Take the ML-estimated enthalpy of formation of Au2Se to be 0.02 eV/atom.
Take the ML-estimated mean atomic volume of Ga2SbC8Se6O11 to be 20 Å³.
Take the ML-estimated bulk modulus K of NiNaTaHf to be 77 GPa.
Take the ML-estimated enthalpy of formation of K4SI2 to be -1.47 eV/atom.